Machine-learning estimates, not calculations

When a film of Ti (101̄1) (P6₃/mmc) on NiMnSb (110) (F4̄3m) is calculated with estimated r2SCAN+rVV10, the interface separation energy is 3.58 J m⁻².

We ran estimated r2SCAN+rVV10 on a film of GeSe (100) (Pnma) on CdSe (101̄0) (P6₃mc) and found that its interface separation energy is 0.35 J m⁻².

When a film of TiAl₃ (112) (I4/mmm) on MgTi₂O₅ (110) (Cmcm) is calculated with estimated r2SCAN+rVV10 (remark: this method failed a lab check: work of separation), the interface separation energy is 1.4 J m⁻².

We ran estimated r2SCAN+rVV10 on a film of Cu₃TaTe₄ (100) (P4̄3m) on SrHfO₃ (010) (Pnma) and found that its interface separation energy is 0.9 J m⁻².